Estimated by a model fitted to DFT

| crystal | symmetry | system | method | result |
|---|---|---|---|---|
| 3C-SiC | F-43m | complex of substitutional Be on the Si site and the P_C substitutional defect at nearest-neighbour separation | ML-predicted HSE06 | charge-conserving binding energy for Be_Si(-2) + P_C(+1) → Be_Si–P_C(-1) 1.83 eV |
| wurtzite GaN | - | Li_Ga-Co_i pair | ML-estimated HSE06 | defect-pair binding energy for Li_Ga(0) + Co_i(+2) → Li_Ga–Co_i(+2) 2.86 eV |
| HfZrO4 | Pc | nearest-neighbour pair of one Cu atom in an interstitial position and a single S atom replacing O, an ordered alloy | ML-predicted HSE06 | fixed-charge binding energy for S_O(+6) + Cu_i(+2) → S_O–Cu_i(+8) -1.64 eV |
| alpha-quartz SiO2 | - | Mg substituting for Si next to the Ba_Si substitutional defect | estimated HSE06 | binding energy, neutral complex from neutral partners 4.37 eV |
| wurtzite ZnO | - | O vacancy and Sc substituting for Zn on neighbouring sites | surrogate HSE06 | pair binding energy (Sc_Zn(+1) + v_O(0) → Sc_Zn–v_O(+1)) -0.37 eV |
| cubic BN | - | empty N lattice site and Ca at a site normally held by B side by side | ML-predicted HSE06 | Fermi-level-dependent binding energy at the conduction band's bottom 3.04 eV |
| crystalline InGaZnO4, with Ga and Zn ordered in rows | - | Be_Zn-V_In pair | ML-predicted HSE06 | pair binding energy at total charge -3 0.1 eV |
| monoclinic Ga2O3 | - | Sr on Ga's site next to Ta on Ga's site | ML-estimated HSE06 | energy released by the reaction Sr_Ga(-1) + Ta_Ga(+2) → Sr_Ga–Ta_Ga(+1) 0.98 eV |
| zinc-blende AlAs | - | nearest-neighbor pair of a Be interstitial and substitutional Hf on the Al sublattice | ML-predicted HSE06 | complex binding energy for total charge +1 0.45 eV |
| anatase TiO2 | - | complex of iron at a titanium site and a potassium atom at an interstitial site | ML-estimated HSE06 | binding energy, neutral complex from neutral partners 2.51 eV |
| bixbyite In2O3 | Ia-3 | Ca_In-V_In complex | ML-HSE06 | binding energy, neutral complex from neutral partners 1.42 eV |
| theta-Al2O3 | - | nearest-neighbor pair of a Li atom occupying an Al site and a Ga_Al substitution | surrogate HSE06 | complex binding energy for total charge -2 -0.02 eV |
| hexagonal La2O3 | - | C_La substitution paired with S substituting for O | ML-estimated HSE06 | binding energy associated with C_La(-1) + S_O(0) → C_La–S_O(-1) 1.95 eV |
| β-Si3N4 | - | As on N's site next to Ba on Si's site | surrogate HSE06 | complex binding energy with E_F at mid-gap 0.87 eV |
| diamond | - | nearest-neighbor pair of N replacing a C atom and a Bi_C substitution | ML-estimated HSE06 | binding energy (attraction positive) for Bi_C(-1) + N_C(-1) → Bi_C–N_C(-2) 2.22 eV |
| bulk 2H-WS2 | - | Ba_W-S_i complex | ML-predicted HSE06 | binding energy (positive if they attract) (Ba_W(0) + S_i(0) → Ba_W–S_i(0)) 0.95 eV |
| zinc-blende InP | - | C_P-Ti_In complex | ML-estimated HSE06 | reaction energy gain for C_P(-1) + Ti_In(+1) → C_P–Ti_In(0) 0.41 eV |
| c-Si | - | Al on Si's site next to F on Si's site | ML-predicted HSE06 | binding energy of the -1 complex 1.5 eV |
| monoclinic ZrO2 | P21/c | nearest-neighbor pair of a Be interstitial and substitutional Re on the Zr sublattice | ML-HSE06 | binding energy at E_F = the host's own trapped hole's level -0.82 eV |
| CaF2 | Fm-3m | C in place of one F atom paired with a vacancy on the F site | ML-HSE06 | fixed-charge binding energy (q = +4) -0.6 eV |
| wurtzite AlN | - | Zr_Al substitution paired with a Mn atom at an interstitial site | surrogate HSE06 | binding energy with the Fermi level at the valence band's top -1.55 eV |
| MgO | Fm-3m | F at an O site beside C on the O site | ML-estimated HSE06 | binding energy of the complex formed via C_O(+1) + F_O(+1) → C_O–F_O(+2) -0.2 eV |
| In0.5Ga0.5As, with In and Ga in alternate (001) planes (the real alloy is mostly random) | - | single Ge atom replacing In paired with the Ta-on-In substitution at nearest-neighbour distance | ML-predicted HSE06 | binding energy for E_F pinned at the valence band's top -0.53 eV |
| cubic BAs | F-43m | B monovacancy in the first coordination shell of Ca occupying one B site | ML-predicted HSE06 | pair binding energy for a Fermi level at the conduction band's bottom 0.05 eV |